Crystal	Method	Remark	Schottky barrier Φ$_n$ [eV]
ScS (100) [Fm$\bar{3}$m]/Cu$_2$CdSiSe$_4$ (010) [Pmn2$_1$] interface	ML-r2SCAN+rVV10 with HSE06 band edges	this method failed a lab check	0.05
Fm-3m ScSb(100) on C2/c CaAl4O7(100)	ML-r2SCAN+rVV10 with HSE06 band edges	this method failed a lab check	1.68
In (101) [I4/mmm]/HfPdSn (110) [F$\bar{4}$3m] interface	ML-r2SCAN+rVV10 with HSE06 band edges	this method failed a lab check	0.15
W (100) [Im$\bar{3}$m]/NaCl (100) [Fm$\bar{3}$m] interface	ML-r2SCAN+rVV10 with HSE06 band edges	this method failed a lab check	1.24